Estimates, from a fitted model

Table. ML-estimated band gap [eV].
NaInS₀.₁₆Se₁.₈₄ 2.57
K₂ZnSi₃Se₈ 3.07
Ga3S5Tl 2.97
NdBiTeSeO 0.33
Tl0.9Cs0.1PbI3 2.22
Y₁.₅La₀.₅Ga₀.₃₃SbS₅ 1.73
Tl₃AsSe₃.₂S₀.₈ 1.38
RbTmCdTe₃ 1.78
K₄Ta₂Se₁₁ 1.89
Ba₄Ge₃S₉Br₂ 2.86
KGa0.1B4.9PbO9 3.20
BrCl₅ 2.82
Ba₃AuSe₄Cl 1.61
CdEuSe2Cl 1.84
Cs₂Al₂Se₅ 2.63
Na₀.₉₉Tl₀.₀₁GdS₂ 3.69